- bilayer SiAs: ML-r2SCAN+rVV10 (remark: this method failed a lab check) work of separation 0.257 J/m²